# Properties predicted by machine learning for known or invented materials

formula & symmetry & functional & total (electronic + ionic) dielectric constant \\
\hline
Pb$_2$LaAl$_3$O$_8$ (lead lanthanum aluminum oxide) & No. 224 & ML-r2SCAN & 17 \\
BiRuO$_4$ (bismuth ruthenium oxide) & No. 7 & ML-r2SCAN & 64 \\
ScSeF & P4/nmm & ML-r2SCAN & 22 \\
ThTi$_2$PdW$_2$O$_{14}$ & No. 198 & ML-r²SCANh & 20 \\
IrSbTe & No. 14 & ML-r2SCAN & 24 \\
PdS$_6$Ba$_2$ & No. 2 & ML-r²SCAN and r²SCAN+rVV10 & 11 \\
LaBiO$_3$ (lanthanum bismuth oxide) & No. 62 & ML-r2SCAN & 28 \\
KCN & No. 1 & ML-r2SCAN & 4.7 \\
Sr$_2$Nb$_2$O$_7$ (strontium niobium oxide) & No. 15 & ML-HSE06 & 10 \\
TlCuPaS$_3$ (thallium copper protactinium sulfide) & No. 63 & ML-r²SCAN and HSE06 & 18 \\
Mg$_3$SSe$_2$ & No. 156 & ML-r²SCAN and r²SCAN+rVV10 & 6.5 \\
Rb$_4$K$_2$Be$_2$O$_5$ (rubidium potassium beryllium oxide) & No. 12 & ML-r2SCAN & 8 \\
BaFeCoF$_6$ (barium iron cobalt fluoride) & No. 162 & ML-r²SCAN+U and HSE06 & 8 \\
Ag2ZnGeSe4 & I-4 & ML-r²SCAN and r²SCAN+rVV10 & 11 \\
Mg$_2$BeO$_3$ (magnesium beryllium oxide) & No. 164 & ML-r2SCAN & 11 \\
GaSiSe & R-3m & ML-r²SCAN+D4 & 10 \\